| crystal | theory | interfacial energy γ [J/m2] |
|---|---|---|
| Pt2Ga3 on InP(001) | ML-r²SCAN | 0.8 |
| VCoSi/InP(110) stack | ML-r²SCAN | 1.6 |
| ZrNi2Ga/AlGaAs2(110) stack | ML-r²SCAN | 0.5 |
| TiB2/InAs(001) stack | ML-r²SCAN | 2.2 |
| In/SiGe(110) stack | ML-r²SCAN | 0.5 |
| V3Rh on In2AsP(001) | ML-r²SCAN | 0.5 |
| ZrNi on ZnS(001) | ML-r²SCAN | -0.5 |
| Sc3Si5 on 6H-SiC(0001) | ML-r²SCAN | 1.3 |
| ZrCr2 on BeTe(001) | ML-r²SCAN | 0.4 |
| PdGe/ZnO(0001) stack | ML-r²SCAN | 1.3 |
| ScPt3/H-terminated diamond(001) stack | ML-r²SCAN | 1.9 |
| Ti5Sn3/SiGe(001) stack | ML-r²SCAN | 0.1 |
| GdSi/CdSe(10-10) stack | ML-r²SCAN | -0.9 |
| YIn/Si(111) stack | ML-r²SCAN | 0.1 |
| Ni2In3 on CdS(10-10) | ML-r²SCAN | 0.7 |
| MgIr2/ZnS(001) stack | ML-r²SCAN | 0.5 |